Rough figures, taken from calculations and perturbed at random

diamond-cubic carbon in Fd-3m, #227, migration of the O interstitial, neutral; approximate r²SCAN; migration barrier (in all three dimensions) 2.8 eV
monoclinic hafnia in P21/c, #14, N_O–La_Hf center; approximate HSE (remark: La_Hf–N_O(+4) may not be converged; the host may rearrange around La_Hf–N_O(+4)); binding energy (positive if they attract) (La_Hf(0) + N_O(+4) → La_Hf–N_O(+4)) 0.91 eV
HfZrO4 in Pc, Al on Zr's site next to Y on Zr's site, an ordered alloy; approximate HSE; binding energy (positive if they attract) (Al_Zr(-1) + Y_Zr(-1) → Al_Zr–Y_Zr(-2)) 0.29 eV
sapphire (aluminum oxide), O_i–H_i center; approximate HSE; binding energy (positive if they attract) (H_i(+1) + O_i(-2) → H_i–O_i(-1)) 1.72 eV
gallium(III) nitride, Cd_Ga–Cd_Ga center; approximate HSE; transition level above valence band (-1/-2) 1.28 eV
magnesia, Sc_Mg–Al_Mg center; approximate HSE; binding energy (positive if they attract) (Al_Mg(+1) + Sc_Mg(0) → Al_Mg–Sc_Mg(+1)) -0.13 eV
silicon, Al_Si–Al_Si center; approximate HSE; transition level above valence band (0/-1) -0.04 eV
wurtzite AlN in P63mc, Hf on Al's site next to interstitial N; approximate HSE; binding energy (positive if they attract) (Hf_Al(+1) + N_i(-3) → Hf_Al–N_i(-2)) 2.98 eV
BN in P63/mmc, Cr migration by the interstitial mechanism, hexagonal, charge +1, unpaired electrons: 5; approximate r²SCAN; migration barrier (within the (0 0 1) plane) 0 eV
HfSiO4 in I41/amd, La on Hf's site next to La on Hf's site; approximate HSE; transition level above valence band (-1/-2) 0.73 eV
α-quartz silicon dioxide in P3221, #154, F_i–F_O center; approximate HSE; transition level above valence band (0/-2) 6.83 eV
gallium(III) arsenide, Ga_As–Be_Ga center; approximate HSE; transition level above valence band (+1/0) -0.03 eV